MnGe2 (manganese germanide) (space group P-3m1, No. 164), (10-12) surface plane / an ML model of the study of adsorption in HSE06 (starting from r2SCAN's structures) / adsorption energy E_ads of OH calculated with the HSE06 hybrid functional -0.2 eV
(100)-oriented spinel manganese chromite surface / an ML model of the study of adsorption in HSE06+D4 (starting from r2SCAN's structures) / ΔE_ads(H2O) at the HSE06-D4 level -1.1 eV
(001)-oriented intermetallic V5Fe6Zn surface (space group Immm, No. 71) / ML-RPBE / adsorption energy of atomic hydrogen at the GGA-RPBE level -0.7 eV
(001)-oriented ScSnSb3F14 surface (space group Amm2, No. 38) / an ML model of the study of adsorption in HSE06+D4 (starting from r2SCAN's structures) / ΔE_ads(CO) at the HSE06-D4 level -0.3 eV
(10-1)-oriented intermetallic U4RuPt surface (space group C2/m, No. 12) / ML-RPBE / adsorption energy of atomic nitrogen at the GGA-RPBE level -2.0 eV
(0001)-oriented intermetallic La2GaIn3 surface (space group R-3m, No. 166) / an ML model of the study of adsorption in HSE06 (starting from r2SCAN+rVV10's structures) / adsorption energy E_ads of CO calculated with the HSE06 hybrid functional -1.0 eV
(210)-oriented intermetallic Hf5Mg2ZrCu4 surface (space group Fm-3m, No. 225) / an ML model of the study of adsorption in HSE06 (starting from r2SCAN's structures) / hybrid-DFT (HSE06) adsorption energy for *H -1.2 eV
(110)-oriented intermetallic Ga3Cu5Mg16 surface (space group P422, No. 89) / ML-RPBE / adsorption energy of atomic hydrogen at the GGA-RPBE level -0.2 eV
Mn5B2As (space group I4/mcm), (110) surface / ML-RPBE / adsorption energy of atomic nitrogen at the GGA-RPBE level -0.8 eV
Sc2SnSe4 (scandium tin selenide) (space group C2/m, No. 12), (100) surface plane / ML-RPBE / adsorption energy of atomic nitrogen at the GGA-RPBE level 1.9 eV
(110)-oriented intermetallic Ca2PdAg surface (space group P4/mmm, No. 123) / an ML model of the study of adsorption in HSE06 (starting from r2SCAN's structures) / adsorption energy E_ads of CO calculated with the HSE06 hybrid functional -0.9 eV
CrFeMoO7 (chromium iron molybdenum oxide) (space group P-1, No. 2), (113) surface plane / an ML model of the study of adsorption in HSE06+D4 (starting from r2SCAN's structures) / energy change on hydrogen adsorption using the HSE06 hybrid functional with Grimme's D4 dispersion -1.2 eV
BaCuScTe3 (barium copper scandium telluride) (space group Cmcm, No. 63), (110) surface plane / ML-RPBE / adsorption energy of atomic oxygen at the GGA-RPBE level 0.6 eV
Hf2Ta3B6 (hafnium tantalum boride) (space group Cmmm, No. 65), (110) surface plane / ML-RPBE / adsorption energy of atomic hydrogen at the GGA-RPBE level -0.9 eV
Ba3ZnMo2O9 (barium zinc molybdenum oxide) (space group P6_3/mmc, No. 194), (0001) surface plane / ML-RPBE / adsorption energy of OH calculated with the RPBE functional -0.7 eV
(001)-oriented intermetallic ZrPd2Al5 surface (space group I4/mmm, No. 139) / an ML model of the study of adsorption in HSE06+D4 (starting from r2SCAN's structures) / energy change on hydrogen adsorption using the HSE06 hybrid functional with Grimme's D4 dispersion -0.5 eV